Estimates, from a fitted model

Each compound, then its ML-estimated formation enthalpy [eV/atom]
Sr2GeS4 = -1.6
Fe3Sb (P63/mmc, #194) = -0.04
Cu1.76Rb0.2S = -0.39
CdH2 = 0.17
Be13Zr = -0.20
VIn0.2As1.8 = -0.40
Ba0.5Mg0.5Se = -1.9
Ba3Sb2 = -1.2